Task: estimate the ML-hybrid DFT (HSE06) result for a S dopant on a F site (SF) in Ca1 F4 Mg1 (space group P21/c) (remark: further charges may be stable).
Answer: acceptor ionization energy (0/-1) 5.01 eV

Q: What does ML-r2SCAN+rVV10 give for the fcc Rh(110)/tetragonal CuAlS2(101) interface (remark: this method failed a lab check)?
A: The work of separation W_sep is 2.12 J/m².

Task: estimate the ML-DFT (r2SCAN) result for Al4 Ca3 Pt4 Rh4 Zn1 (space group I4/mmm).
Answer: Drude plasma frequency 3.76 eV

Q: What does ML-DFT (r2SCAN) give for one fluorine and one samarium atom with their lattice sites swapped in β-YF3-type samarium trifluoride (charge: 0)?
A: The close anti-site pair energy is 7.72 eV.

Q: What does ML-r2SCAN+rVV10 give for Pb(001) on top of Si3N4(0001) (α-silicon nitride type) (remark: this method failed a lab check)?
A: The work of separation W_sep is 0.70 J/m².

Task: estimate the ML-r2SCAN+rVV10 result for monolayer SnSe on graphite.
Answer: work per unit area to rigidly separate the interface 0.35 J/m²

Task: estimate the ML model of a learned potential result for amorphous La37Ta31As23Ti9 oxide.
Answer: density (d) 5.93 g/cm^3

Task: estimate the ML-DFT (r2SCAN) result for Sb2 Sr1 Zr1 (space group P-3m1).
Answer: predicted E_gap 0.00 eV